# Approximate values from a learned model for materials that may not exist

With ML-r2SCANh, we obtain for rhombohedral GaTiCN (space group R3m, no. 160) an estimated energy gap of 0.83 eV.

With ML-DFT (r2SCAN), we obtain for S0.54Ga0.31Ge0.15 glass (remark: a learned potential made the glass) a static relative permittivity of 11.4.

With ML-r2SCAN+rVV10, we obtain for monoclinic strontium rhodium nitride (Sr8Rh2N) (space group C2/m, no. 12) a bulk modulus K of 19.8 GPa.

Calculations on Se0.77Si0.12As0.11 glass with ML-r2SCAN+D3 (remark: a learned potential made the glass) yield a ΔEf of -0.11 eV/atom.

With ML-r2SCAN+rVV10 with HSE06 band edges, we obtain for YSi2(001) (I4_1/amd) on top of CdSe(110) (F-43m), lattice match 2 (remark: this method failed a lab check) an Ec − EF at the interface of -0.04 eV.

Calculations on 1L Sb2Te3 contacted by Ti(0001) with ML-r2SCAN+rVV10 yield an unrelaxed work of adhesion of 4.03 J m-2.

Calculations on a SrZrO3(001) (Pnma)/LaOF(101) (P4/nmm) stack, lattice match 2 with ML-r2SCAN+rVV10 (remark: this method failed a lab check) yield an ideal work of separation of 1.71 J m-2.

With an ML model of a dielectric-dependent hybrid + spin-orbit coupling, we obtain for the β-(Al0.75Ga0.25)2O3/β-AlIn0.25Ga0.75O3 interface, (001) orientation, at the in-plane lattice constant of β-Ga2O3 (remark: this method failed a lab check) a hole barrier from β-Al1.5Ga0.5O3 into β-AlIn0.25Ga0.75O3 of -0.14 eV.

Calculations on cubic double perovskite barium yttrium tantalate with ML-r2SCAN+rVV10 yield an E_form of -3.54 eV/atom.

Calculations on monoclinic Y5AsSe5 (space group C2/m, no. 12) with ML-r2SCAN+rVV10 yield a rigidity modulus of 44.5 GPa.

With ML-r2SCAN+rVV10 with HSE06 band edges, we obtain for 1L BiOBr contacted by AuIn2(111) (remark: this method failed a lab check) an Ec − EF at the interface of -0.41 eV.

Calculations on the a-Mg0.6La0.4O1.2/GaN interface with ML-r2SCAN with hybrid band edges (remark: a learned potential made the glass; this method failed a lab check) yield a CBO (Mg0.6La0.4O1.2 relative to GaN) of 1.41 eV.

Calculations on tetragonal AlSb (aluminum antimonide) (space group P4_2/mnm, no. 136) with ML-r2SCAN+rVV10 yield a hole effective mass mh* of 0.50 m₀.

Calculations on the HgMgSe (Hg content 50%)/In0.5Al0.375Ga0.125As interface, (001) orientation, at the in-plane lattice constant of In0.15Ga0.85As with ML-HSE06 + spin-orbit coupling (remark: this method failed a lab check) yield an electron barrier from Hg0.5Mg0.5Se into In0.5Al0.375Ga0.125As of 0.61 eV.

With ML-r2SCAN+U, we obtain for Al2VO4 (space group Cmcm) a bulk modulus K of 220 GPa.

Calculations on 1L MoSSe (S side down) contacted by AuAl2(111) with ML-r2SCAN+rVV10 with HSE06 band edges (remark: this method failed a lab check) yield an Ec − EF at the interface of 0.38 eV.